{"compound": "RbTcO4", "space_group": "P-1", "method": "ML-DFT (r2SCAN)", "average electron effective mass [mₑ]": 13.9}
{"compound": "Al₂O₃ with a crystalline AlTc overlayer, with 2 O/nm² at the interface", "method": "ML-DFT (r2SCAN)", "remark": "a learned potential made the glass", "unrelaxed interfacial separation energy per unit area [J/m2]": 2.19}
{"compound": "amorphous Hf₀.₈₅B₀.₁₅O₁.₉₂₅", "method": "ML-r²SCAN+rVV10", "remark": "a learned potential made the glass", "modulus of elasticity in tension [GPa]": 141}
{"compound": "BaZnO₂ (10-10) (P3₁21) grown on Ag₂SO₄ (001) (Fddd)", "method": "ML-r²SCAN+rVV10 with HSE06 band edges", "valence band offset of BaZnO₂ with respect to Ag₂SO₄ [eV]": 0.15}